Machine-learning estimates, not calculations

alpha-quartz SiO2 (space group P3221), nearest-neighbor pair of an extra, interstitial K atom and a Ca atom occupying a Si site by ML-HSE06 -> energy gain upon Ca_Si(0) + K_i(+1) → Ca_Si–K_i(+1) 1.56 eV
corundum (Al2O3), P atom occupying an Al site paired with Si substituting for Al by ML-HSE06 -> energy released by the reaction P_Al(-2) + Si_Al(-1) → P_Al–Si_Al(-3) 1.79 eV
monoclinic ZrO2 (space group P21/c), single C atom replacing O directly beside Be occupying one Zr site by surrogate HSE06 -> binding energy (positive if they attract) (Be_Zr(-2) + C_O(+2) → Be_Zr–C_O(0)) 3 eV
wurtzite GaN, V_Ga vacancy paired with interstitial Cu by ML-HSE06 -> binding energy in the neutral charge state 5.36 eV
m-HfO2, interstitial Fe atom and one Mg atom in place of a host Hf atom side by side by surrogate HSE06 -> binding energy evaluated at mid-gap 1.41 eV
wurtzite AlN, As_N-Sc_Al complex by ML-predicted HSE06 -> binding energy (positive if they attract) (As_N(0) + Sc_Al(0) → As_N–Sc_Al(0)) -0.05 eV
anatase TiO2, Sn on Ti's site next to interstitial Cu by surrogate HSE06 -> defect-pair binding energy for Sn_Ti(0) + Cu_i(+3) → Sn_Ti–Cu_i(+3) 0.01 eV
bixbyite In2O3, Fe interstitial beside a vacancy on the In site by estimated HSE06 -> E_B (neutral) 4.42 eV
diamond, substitutional B on the C site in the first coordination shell of the N_i defect by surrogate HSE06 -> fixed-charge binding energy for B_C(-1) + N_i(+1) → B_C–N_i(0) 2.01 eV
wurtzite ZnO (space group P63mc), Sn atom occupying a Zn site paired with interstitial Zn by estimated HSE06 -> pair binding energy at total charge +4 -1.9 eV
beta-SiC, B_C-Be_Si complex by ML-HSE06 -> neutral-state association energy 1.7 eV
rutile SnO2 (space group P42/mnm), Se_O substitution next to the Sn vacancy by estimated HSE06 -> binding energy at E_F = the valence band's top 6.34 eV
HfZrO4 (space group Pc), Ga occupying one Zr site in the first coordination shell of an extra Na atom between lattice sites, an ordered alloy by estimated HSE06 -> binding energy (positive if they attract) (between neutral defects) 5.16 eV
orthorhombic Si2N2O, C on N's site next to Hf on Si's site by ML-estimated HSE06 -> binding energy associated with C_N(0) + Hf_Si(0) → C_N–Hf_Si(0) -0.36 eV
beta-Ga2O3 (space group C2/m), Be_Ga-Lu_Ga complex by estimated HSE06 -> charge-conserving binding energy for Be_Ga(-1) + Lu_Ga(0) → Be_Ga–Lu_Ga(-1) 0.21 eV
InGaZnO4 (space group P2/m), nearest-neighbour pair of one Sr atom in place of a host Zn atom and F at an interstitial site, an ordered alloy by surrogate HSE06 -> pair binding energy for a Fermi level at the valence band's top 0.47 eV